Calculated results with some random noise added

The C_O-C_O complex in monoclinic ZrO2 [P21/c] was studied in approximate HSE06 (remark: a level of C_O–C_O may be missing), where its stabilization energy of the pair in C_O(-2) + C_O(0) → C_O–C_O(-2) equals 2.37 eV.

Within approximate HSE06, the nearest-neighbour configuration of a single Al atom replacing Hf and the Li_i defect in monoclinic HfO2 [P21/c] (remark: the host may rearrange around Al_Hf(+1)) is found to have a binding energy (positive if they attract) (Fermi level at the host's own trapped hole's level) of 0.45 eV.

A Si interstitial beside Au at a Si site in diamond cubic Si [Fd-3m] was studied in approximate HSE06, where its binding energy (attraction positive) for Au_Si(-1) + Si_i(0) → Au_Si–Si_i(-1) equals 3.08 eV.

The C_Ga substitutional defect with one Mg atom in place of a host Ga atom as its nearest neighbour in wurtzite GaN was studied in approximate HSE06, where its complex binding energy for total charge 0 equals 0.66 eV.

Within approximate HSE06, C on Si's site next to Mg on Si's site in 4H-SiC is found to have a binding energy (positive if they attract) (Fermi level at the valence band's top) of 0.68 eV.